Machine-learning estimates, not calculations

ML-estimated r2SCAN+rVV10 gives the interface between Sb(0001) and fluorite-type ThO2(110) (remark: this method failed a lab check: a work of adhesion's change between two substrates) a W_sep of 0.49 J/m^2. ML-estimated r2SCAN+rVV10 gives P63/mmc TaS2(0001) on P6/mmm VB2(10-12) a W_sep of 1.84 J/m^2. ML-estimated r2SCAN+rVV10 gives a ZrN(100) (Fm-3m)/Ca2Ta2O7(100) (Fd-3m) stack (remark: this method failed a lab check: work of separation) a W_sep of 1.03 J/m^2. ML-estimated r2SCAN+rVV10 predicts that a SrGd2O4(001) (Pnma)/AgCd2GaS4(100) (Pmn21) stack has a W_sep of 0.68 J/m^2. ML-estimated r2SCAN+rVV10 gives P63/mmc Be(10-11) on Fm-3m TbTe(100) a W_sep of 1.33 J/m^2. ML-estimated r2SCAN+rVV10 gives a PrMg2(110) (Fd-3m)/PtIn2(110) (Fm-3m) stack a W_sep of 2.47 J/m^2. ML-estimated r2SCAN+rVV10 gives Pm-3m RuAl(111) on Pm-3m VTc(110) a W_sep of 4.99 J/m^2. ML-estimated r2SCAN+rVV10 predicts that the interface between K(110) and α-MoB-type MoB(110) (remark: this method has passed no lab check, and failed one on pairs that react) has a W_sep of 1.24 J/m^2. ML-estimated r2SCAN+rVV10 predicts that a NiGe(001) (Pnma)/Ru(10-10) (P63/mmc) stack has a W_sep of 3.69 J/m^2. ML-estimated r2SCAN+rVV10 gives Pm-3m ScPt(110) on P63/mmc C(0001) a W_sep of 0.65 J/m^2. ML-estimated r2SCAN+rVV10 gives a WN(10-10) (P-6m2)/Mg2SiO4(100) (Pnma) stack (remark: this method failed a lab check: work of separation) a W_sep of 0.89 J/m^2. ML-estimated r2SCAN+rVV10 gives Fm-3m Cu(111) on I4/mcm Hf2Ge(101) a W_sep of 3.2 J/m^2. ML-estimated r2SCAN+rVV10 gives an Al6Ge5(10-11) (R-3c)/ZnGeN2(010) (Pna21) stack a W_sep of 2.54 J/m^2. ML-estimated r2SCAN+rVV10 gives Pmmn Cu3Al(100) on Cmcm Hf3AlN(001) a W_sep of 3.09 J/m^2. ML-estimated r2SCAN+rVV10 predicts that Fm-3m Ag(110) on Pnma SrGd2O4(001) (remark: this method failed a lab check: work of separation) has a W_sep of 0.91 J/m^2. ML-estimated r2SCAN+rVV10 predicts that an YbPd(111) (Pm-3m)/Hf(10-10) (P63/mmc) stack has a W_sep of 3.32 J/m^2.